These calculated values have been blurred a little, so none is exact

At the approximate DFT-HSE06 level, a H–Ca defect pair (H_i–Ca_Hf) in monoclinic hafnium dioxide shows a binding energy (positive if they attract) (Ca_Hf(-2) + H_i(+1) → Ca_Hf–H_i(-1)) of 1.12 eV.